Estimates for ideal, clean interfaces

When MgSiN2(010) [Pna21] covered by K2Pt(110) [Fm-3m] is calculated with ML-r²SCAN+rVV10, the separation work is 0.8 J m⁻².

When Pm-3m LaZn(110) on P4/mmm CuAu(001) is calculated with ML-r²SCAN+rVV10, the separation work is 2.9 J m⁻².